trigonal PbInYBr6 (space group P312) by ML-r2SCAN with spin–orbit coupling → valence-band spin-splitting strength α_v 0.2917 eV Å
monoclinic thorium pyrophosphate (ThP2O7) (space group P21/c) by ML-r2SCAN with spin–orbit coupling → valence-band spin-splitting strength α_v 0.0000 eV Å
monoclinic CeNa2K2S4 (space group C2/m) by ML-r2SCAN with spin–orbit coupling → valence-band spin-splitting strength α_v 0.0000 eV Å
triclinic Se9H11BO4 (space group P-1) by ML-r2SCAN with spin–orbit coupling → valence-band spin-splitting strength α_v 0.0000 eV Å
Sr2Sb2O7 (space group Fd-3m) by ML-r2SCAN with spin–orbit coupling → valence-band spin-splitting strength α_v 0.0000 eV Å
monoclinic Fr6H2Br3Cl (space group C2/m) by ML-r2SCAN with spin–orbit coupling → valence-band spin-splitting strength α_v 0.0000 eV Å
monoclinic SnFeNpO6 (space group Cc) by ML-r2SCAN with spin–orbit coupling → valence-band spin-splitting strength α_v 0.0965 eV Å
triclinic C6H16N6NiAs2 (space group P-1) by ML-r2SCAN with spin–orbit coupling → valence-band spin-splitting strength α_v 0.0000 eV Å